Estimates only: a machine-learned model predicted what each named method would give, and no value below is a calculation or measurement. Some random noise has been added.

If ML-HSE06 is used for one Ru atom in an interstitial position in the first coordination shell of As occupying one O site in cuprite Cu2O, the resulting pair stabilization energy (energy saved by combining two neutral defects into a neutral complex) is 2.20 eV.
When a pair of adjacent defects in In0.5Ga0.5As, with In and Ga in alternate (001) planes (the real alloy is mostly random) comprising one Ni atom in an interstitial position and an interstitial Ta atom is treated with ML-HSE06, the defect binding energy (pair and separate parts all uncharged, positive means bound) is 0.8 eV.
The ML-HSE06 value of the pair binding energy (energy of the isolated neutral defects minus that of the neutral pair) for a complex of C occupying one Hf site and the Pt-on-Hf substitution at nearest-neighbour separation in Hf0.5Zr0.5O2 in hafnia's polar orthorhombic form, with Hf and Zr in alternate (001) planes is 0.4 eV.
The table lists the ML-r2SCAN relaxed separation work (lower of the values for leaving the impurity on the film or on the substrate) for the W(110)/WO2(111) (tugarinovite structure) boundary decorated with 3.6 Al atoms per square nanometre (remark: not checked against measurements) as 1.7 J/m².
According to ML-r2SCAN, the relaxed work of separation for Pt(111) deposited over a sheet density of 1.1e15 B atoms per cm² on β-YF3-type YF3(010) (remark: not checked against measurements) equals about 0.3 J/m².
For the interstitial-to-cluster binding energy of a dopant-vacancy complex of composition Te3V in Ge with a single Cl interstitial attached (remark: all defects neutral), ML-HSE06 yields 2.3 eV.
Note on V3Si on Si(110) with interstitial Li at the interface (remark: an idealized interface): interface segregation energy (referenced to the dopant inside the semiconductor, negative if the best interface site attracts it) with ML-r2SCAN is about -0.64 eV.
With the ML-HSE06 functional, the pair stabilization energy (energy saved by combining two neutral defects into a neutral complex) for a defect pair in AlAs with H at an interstitial site next to the Mo interstitial works out to about 1.6 eV.
For interstitial Zr directly beside the O_N substitutional defect in bulk hexagonal BN, we find the ML-HSE06 pair binding energy (neutral charge states, negative if unbound) to be about 1.5 eV.
For Zn occupying one Ti site and an interstitial O atom in adjacent positions in the anatase TiO2 lattice, ML-HSE06 gives the neutral complex binding energy as about 0.10 eV.
The segregation energy (energy change on moving the dopant from inside the semiconductor to its most stable interface site) obtained with ML-r2SCAN for an interface between HfRu (relaxed from COD 1538250) and Si(110) containing an extra vanadium atom between lattice sites (remark: an idealized interface) is -2.9 eV.
Within the ML-HSE06 approximation, the pairwise binding energy for the Ag_i defect with the O interstitial as its nearest neighbour in zinc-blende InP (remark: all defects neutral) takes the value about 0.6 eV.
As for the TiN(001)/FeB-type TiSi(210) junction incorporating an amount of C equivalent to 0.10 ML (remark: not checked against measurements), the relaxed adhesion energy (work per area to split the interface, minimized over which surface keeps the impurity) with ML-r2SCAN comes out at 1.2 J/m2.
